Machine-learning estimates, not calculations

Ba2ZrO4 (001)/CaBr2 (100) stack
functional: surrogate r2SCAN+rVV10
interfacial work of separation: 0.2 J/m2

Fm-3m ZrN(100) on P4/mmm FeNi(001)
functional: surrogate r2SCAN+rVV10
interfacial work of separation: 2.7 J/m2

P-3m1 Co2AlSi2(0001) on P63/mmc Sc2O2S(0001)
functional: surrogate r2SCAN+rVV10
remark: this method failed a lab check: work of separation
interfacial work of separation: 0.6 J/m2

W2B (001)/PdAs2 (100) stack
functional: surrogate r2SCAN+rVV10
interfacial work of separation: 3.4 J/m2

Ti (0001)/PrNbO4 (22-1) stack
functional: surrogate r2SCAN+rVV10
remark: this method failed a lab check: work of separation
interfacial work of separation: 2.6 J/m2

TmTl (111)/FeSn (10-10) stack
functional: surrogate r2SCAN+rVV10
interfacial work of separation: 2.5 J/m2

Mo3Al2C (110)/Ti3B4 (001) stack
functional: surrogate r2SCAN+rVV10
interfacial work of separation: 3.8 J/m2

RbF (100)/ZnSe2 (100) stack
functional: surrogate r2SCAN+rVV10
interfacial work of separation: 0.2 J/m2

ScGe2 (021)/AlAs (110) stack
functional: surrogate r2SCAN+rVV10
remark: this method failed a lab check: work of separation
interfacial work of separation: 1.4 J/m2

NaHF2 (11-20)/CuGaSe2 (110) stack
functional: surrogate r2SCAN+rVV10
interfacial work of separation: 0.6 J/m2

Fd-3m NdPt2(110) on Im-3m W(110)
functional: surrogate r2SCAN+rVV10
interfacial work of separation: 4.2 J/m2

Nb2O5 (111) with an In (101) overlayer
functional: surrogate r2SCAN+rVV10
remark: this method failed a lab check: a work of adhesion's change between two substrates
interfacial work of separation: 0.5 J/m2

NiAl (111)/CoGa (110) stack
functional: surrogate r2SCAN+rVV10
interfacial work of separation: 3.2 J/m2

Fm-3m CaS(100) on R-3m MgCN2(01-12)
functional: surrogate r2SCAN+rVV10
interfacial work of separation: 0.4 J/m2

BeO (11−20) with a Re (0001) overlayer
functional: surrogate r2SCAN+rVV10
remark: this method failed a lab check: a work of adhesion's change between two substrates
interfacial work of separation: 1.1 J/m2

Ti2N (110) with a K (110) overlayer
functional: surrogate r2SCAN+rVV10
remark: this method has passed no lab check, and failed one on pairs that react
interfacial work of separation: 1 J/m2

P-6m2 TaN(10-11) on Cmce Ga(001)
functional: surrogate r2SCAN+rVV10
interfacial work of separation: 3.1 J/m2

Ge (110)/SrSnO3 (010) stack
functional: surrogate r2SCAN+rVV10
interfacial work of separation: 1.4 J/m2

SrBr2 (100)/NaInSe2 (01-12) stack
functional: surrogate r2SCAN+rVV10
interfacial work of separation: 0.6 J/m2

Ti2GaN (0001)/monoclinic BiVO4 (010) stack
functional: surrogate r2SCAN+rVV10
remark: this method failed a lab check: work of separation
interfacial work of separation: 4.1 J/m2

Pt2Si (101)/NaBr (100) stack
functional: surrogate r2SCAN+rVV10
remark: this method failed a lab check: work of separation
interfacial work of separation: 0.5 J/m2

Ta (100)/ZrS (001) stack
functional: surrogate r2SCAN+rVV10
interfacial work of separation: 2.5 J/m2

Pd(111) on MgB2(10−11) (aluminium diboride structure)
functional: surrogate r2SCAN+rVV10
remark: this method has passed no lab check, and failed one on pairs that react
interfacial work of separation: 3.8 J/m2

Fe3Si (111)/Gd2BiO2 (101) stack
functional: surrogate r2SCAN+rVV10
interfacial work of separation: 2.4 J/m2